Estimates for ideal, clean interfaces

Within ML-r²SCAN+rVV10, PtSb(10-10) [P6_3/mmc]/FePt(001) [P4/mmm] is found to have a W_sep of 2.8 J m-2. AlInAs2(001) [P-4m2] [zincblende (100)]/SrBr2(001) [P4/n] was studied in ML-r²SCAN+rVV10, where its W_sep equals 0.3 J m-2. Within ML-r²SCAN+rVV10, Co(0001) bonded to Hf-terminated SrHfO3(010) (remark: this method failed a lab check: a work of adhesion's change between two substrates) is found to have a W_sep of 1.5 J m-2. PrHg(110) [Pm-3m]/MgAu(100) [Pm-3m] was studied in ML-r²SCAN+rVV10, where its W_sep equals 2.1 J m-2. Within ML-r²SCAN+rVV10, Pnnm FeP2(101) on Cmce Ba2PdF6(100) is found to have a W_sep of 1 J m-2. P-3m1 BaMg2Sb2(0001) on P4mm BaTiO3(100) was studied in ML-r²SCAN+rVV10, where its W_sep equals 1.4 J m-2. Mg(0001) bonded to TiSi(001) was studied in ML-r²SCAN+rVV10 (remark: this method has passed no lab check, and failed one on pairs that react), where its W_sep equals 1.7 J m-2. Within ML-r²SCAN+rVV10, SrRuO3(100) [Pnma]/HfB2(10-11) [P6/mmm] is found to have a W_sep of 2.8 J m-2. Within ML-r²SCAN+rVV10, TaMoN(001) [P4/nmm]/MgF2(101) [P4_2/mnm] (remark: this method failed a lab check: work of separation) is found to have a W_sep of 0.7 J m-2. Within ML-r²SCAN+rVV10, Ta2C(01-11) [P-3m1]/Nb3Si2(111) [P4/mbm] is found to have a W_sep of 4.3 J m-2. Within ML-r²SCAN+rVV10, Ru(10-11) [P6_3/mmc]/KMgF3(110) [Pm-3m] (remark: this method failed a lab check: work of separation) is found to have a W_sep of 0.7 J m-2. Within ML-r²SCAN+rVV10, NiB(010) [Cmcm]/As2O5(100) [P2_12_12_1] (remark: this method failed a lab check: work of separation) is found to have a W_sep of 1.7 J m-2. P43212 Cu2S(101) on F-43m AgI(110) was studied in ML-r²SCAN+rVV10, where its W_sep equals 0.3 J m-2. Within ML-r²SCAN+rVV10, Ta2Te3(20-1) [C2/m]/LaH2(111) [Fm-3m] is found to have a W_sep of 1.1 J m-2. Within ML-r²SCAN+rVV10, Mo2C(111) [Pbcn]/Ni3B(001) [Pnma] is found to have a W_sep of 4.7 J m-2. Ca(001) bonded to Si-terminated W5Si3(110) was studied in ML-r²SCAN+rVV10 (remark: this method has passed no lab check, and failed one on pairs that react), where its W_sep equals 2.2 J m-2. ScNi2(111) [Fd-3m]/Nd2O2Se(0001) [P-3m1] was studied in ML-r²SCAN+rVV10 (remark: this method failed a lab check: work of separation), where its W_sep equals 1.8 J m-2. Within ML-r²SCAN+rVV10, Ba4Sb2O(101) [I4/mmm]/WS2(0001) [P6_3/mmc] is found to have a W_sep of 0.4 J m-2. Within ML-r²SCAN+rVV10, RbDyS2(0001) [R-3m]/Ga2Te5(100) [I4/m] is found to have a W_sep of 0.3 J m-2. Within ML-r²SCAN+rVV10, ScRh3(100) [Pm-3m]/Cu3TaS4(100) [P-43m] (remark: this method failed a lab check: work of separation) is found to have a W_sep of 1.9 J m-2. WC(11-20) [P-6m2]/Ca3VN3(001) [Cmcm] was studied in ML-r²SCAN+rVV10 (remark: this method failed a lab check: work of separation), where its W_sep equals 2.6 J m-2. BPO4(100) [I-4]/KCl(100) [Fm-3m] was studied in ML-r²SCAN+rVV10, where its W_sep equals 0.2 J m-2. P-43m Cu3TaTe4(110) on Pm-3m RbGeI3(110) was studied in ML-r²SCAN+rVV10, where its W_sep equals 0.6 J m-2. ThN(111) [Fm-3m]/FePt(001) [P4/mmm] was studied in ML-r²SCAN+rVV10, where its W_sep equals 4.3 J m-2. Hf3Ge2(111) [P4/mbm]/Ni3N(0001) [P6_322] was studied in ML-r²SCAN+rVV10, where its W_sep equals 4.6 J m-2. Within ML-r²SCAN+rVV10, TiN(001) bonded to V-terminated V2AlC(0001) (remark: this method has passed no lab check, and failed one on pairs that react) is found to have a W_sep of 3.1 J m-2. Within ML-r²SCAN+rVV10, P-6m2 WC(11-20) on P63/mmc Pt2B(0001) is found to have a W_sep of 4.4 J m-2. Within ML-r²SCAN+rVV10, Co(110) [Fm-3m]/AgSbF6(110) [Ia-3] (remark: this method failed a lab check: work of separation) is found to have a W_sep of 2 J m-2. Within ML-r²SCAN+rVV10, Sn(100) [I4_1/amd]/RbSmO2(10-14) [R-3m] (remark: this method failed a lab check: work of separation) is found to have a W_sep of 0.6 J m-2. W(110) on Ta2C(01−12) (anti-CdI2 structure) was studied in ML-r²SCAN+rVV10 (remark: this method has passed no lab check, and failed one on pairs that react), where its W_sep equals 4.3 J m-2. P213 PdGa(110) on R-3m NaLuS2(0001) was studied in ML-r²SCAN+rVV10 (remark: this method failed a lab check: work of separation), where its W_sep equals 0.9 J m-2. Within ML-r²SCAN+rVV10, HfRu(100) [Pm-3m]/4H SiC(10-10) (remark: this method failed a lab check: work of separation) is found to have a W_sep of 4.6 J m-2.